ML estimates for materials that may not exist (not first-principles results)

With ML-r²SCAN, we obtain for tetragonal Cu7GaGe2Te2 (space group I4/mmm) an energy of formation of 0.0 eV per atom. With ML-r²SCAN, we obtain for monoclinic Ac2AgPO2 (space group Pm) an energy of formation of -2.4 eV per atom. With ML-r²SCAN, we obtain for rhombohedral magnesium titanium oxide MgTi32O16 (space group R3m) an energy of formation of -1.9 eV per atom. With ML-r²SCAN, we obtain for monoclinic Ge3MoN3 (space group P21/c) an energy of formation of -0.2 eV per atom. Calculations on BaGa3Cr9O19 (space group P63mc) with ML-r2SCAN+U yield an energy of formation of -2.4 eV per atom. Calculations on cubic Hf2Zr2AlGa2Rh10 (space group F-43m) with ML-r²SCAN yield an energy of formation of -0.9 eV per atom. With ML-r2SCAN+rVV10, we obtain for La3ZnAg2Se2 (space group Pmm2) an energy of formation of -1.2 eV per atom. Calculations on tetragonal Sr2HfTiSeO8 (space group P4/mmm) with ML-r²SCAN yield an energy of formation of -2.8 eV per atom. Calculations on Zr3Al2SiN (space group Fd-3m) with ML-r²SCAN yield an energy of formation of -1.0 eV per atom. With ML-r²SCAN, we obtain for rhombohedral GeB8 (space group R-3m) an energy of formation of 0.1 eV per atom. Calculations on orthorhombic SrCu2Bi3 intermetallic (space group Amm2) with ML-r²SCAN yield an energy of formation of -0.2 eV per atom. Calculations on Sr4Co3C5 (space group P-1) with ML-r²SCAN yield an energy of formation of 0.0 eV per atom. Calculations on hexagonal Li14Eu8Sn3Bi14 intermetallic (space group P63/mmc) with ML-r2SCAN+rVV10 yield an energy of formation of -0.8 eV per atom. Calculations on tetragonal GdZnIn2 intermetallic (space group P4/nmm) with ML-r²SCAN yield an energy of formation of -0.4 eV per atom. With ML-r²SCAN, we obtain for monoclinic Ti3CoGe12Ru3Rh10 (space group P21/c) an energy of formation of -0.5 eV per atom. With ML-r2SCAN+rVV10, we obtain for monoclinic C4F6Se3Te2 (space group P21/c) an energy of formation of -0.8 eV per atom. Calculations on HfTi3P4 (space group P3m1) with ML-r2SCAN+D4 yield an energy of formation of -1.4 eV per atom. Calculations on monoclinic Li2GeTe3 (space group Cc) with ML-HSE yield an energy of formation of -0.6 eV per atom. Calculations on Mo2Sb3P2 (space group C2/m) with ML-r2SCAN+rVV10 yield an energy of formation of -0.2 eV per atom. With ML-r²SCAN, we obtain for tetragonal La7Co6Ga7 intermetallic (space group P4/mbm) an energy of formation of -0.4 eV per atom. With ML-r²SCAN, we obtain for cubic NiPt(CN)6 (space group Fm-3m) an energy of formation of 0.3 eV per atom. With ML-r2SCAN+U, we obtain for triclinic yttrium copper vanadium oxide Y24Cu7VO48 (space group P1) an energy of formation of -3.2 eV per atom. With ML-r²SCAN, we obtain for rhombohedral TiMn7Nb10Al7Cu14 (space group R32) an energy of formation of -0.2 eV per atom. With ML-r2SCAN+U, we obtain for monoclinic cobalt tantalum rhenium oxide CoTaRe2O5 (space group Pm) an energy of formation of -1.7 eV per atom.